Compound, Space group, Case, Method, Remark, Result
"face-centered cubic Rh (100) contact to rhombohedral Ga₂O₃ (0001), lattice match 2", -, -, ML-r2SCAN+rVV10 with HSE06 band edges, this method failed a lab check, Φ_Bn 1.5 eV
CsAs₄O₆I, "P6/mmm, no. 191", -, ML-r2SCAN+rVV10, without LO-TO splitting, highest phonon wavenumber at q = 0 (without LO–TO splitting) 779 1/cm
1L-PtTe₂ supported on ZrTe₂, -, -, ML-r2SCAN+rVV10 with HSE06 band edges, this method failed a lab check, Φ_Bn 0.9 eV
Ca3Al2As4, C2/c, "(111) surface, from the bulk band edges", ML-r2SCAN meta-GGA, -, ionization potential 3.9 eV
"GaAs/In₀.₆₈₇₅Ga₀.₃₁₂₅As₀.₀₆₂₅P₀.₉₃₇₅, pseudomorphic on InP(110)", -, -, ML-HSE06 + spin-orbit coupling, this method failed a lab check, valence band offset (GaAs relative to In₀.₆₈₇₅Ga₀.₃₁₂₅As₀.₀₆₂₅P₀.₉₃₇₅) 0.4 eV
(In₂O₃)₀.₄₉₆(GeO₂)₀.₃₄₇(Al₂O₃)₀.₁₅₇ glass, -, -, ML-r2SCAN+rVV10, a learned potential made the glass, tensile modulus 106 GPa
Bi₅Ba₁₄Sb₃I₂O₂₈, "Cmmm, no. 65", -, ML-HSE06 hybrid DFT, -, predicted energy gap 2.8 eV
"cubic LaPt₂ (100) with a cubic BaF₂ (110) overlayer, lattice match 2", -, -, ML-r2SCAN+rVV10, this method failed a lab check, work of separation (WoS) 1.0 J/m^2
Ge32PoSe31, Imm2, -, ML-r2SCAN meta-GGA, -, predicted energy gap 0.4 eV
La₆Sb₂Se₃S, "C2/m, no. 12", -, ML-r2SCAN+rVV10, -, K_0 69 GPa
ZnBiBa₂O₆, "Fm3̄m, no. 225", -, ML-r2SCAN meta-GGA, -, predicted energy gap 0.0 eV
K₂IrCl₅·H₂O, "Pnma, no. 62", at a temperature of 300 K, ML-r2SCAN meta-GGA, -, isotopically pure κ_ph 0.7 W/mK
CdMn2O2S, Cmc21, -, ML-r2SCAN and r2SCAN+rVV10, -, high-frequency dielectric constant ε_∞ 5.4
Ti₇AlSb₄As₂Pd₆, "P3̄1m, no. 162", "neutral V_Sb, Sb-rich growth conditions", ML-r2SCAN meta-GGA, -, ΔE_f 3.1 eV
Sc2TcAg, P4/mmm, -, ML-r2SCAN meta-GGA, -, predicted energy gap 0.0 eV
SnMn₂O₆, "C2/m, no. 12", -, ML-r2SCAN+U, -, conduction-band effective mass 1.5 m0
(ZnO)₀.₇₉₈(GeO₂)₀.₁₆₆(Al₂O₃)₀.₀₃₆ glass, -, -, ML-r2SCAN+rVV10, a learned potential made the glass, mass density 5.1 g/cm^3
BaBF₁₀Nb, "P6̄2m, no. 189", -, ML-r2SCAN meta-GGA, -, conduction-band effective mass 26 m0
Ge₃₉Sb₉S₅₂ glass (at.%), -, -, ML-r2SCAN+D3, a learned potential made the glass, formation energy -0.2 eV/atom
Sc₄CdPbK₆Se₁₂, "P2/m, no. 10", -, an ML model of an optimally tuned hybrid with spin-orbit coupling, -, predicted energy gap 1.2 eV
Fe₇Mo (0001), "P6̄m2, no. 187", -, an ML model of the study of adsorption in HSE06 (starting from r2SCAN's structures), -, OH adsorption energy (HSE06) -1.1 eV
Mg₂RbSe₃, "Cmcm, no. 63", -, ML-r2SCAN+rVV10, -, conduction-band effective mass 0.7 m0
BaSr2Cu2Sc2O5S2, I4/mmm, -, ML-r2SCAN meta-GGA, -, ΔE_f -2.7 eV/atom
LaCu2Sn2, I4/mmm, -, ML-r2SCAN meta-GGA, -, room-temperature resistivity 17 μΩ·cm